Estimated by a model fitted to DFT

{"compound": "P63/mmc Zr3Al3C5(0001) on P41212 Ti5Si4(100)", "method": "ML-predicted r2SCAN+rVV10", "work per unit area to separate the interface into two free surfaces [J/m2]": 2.6}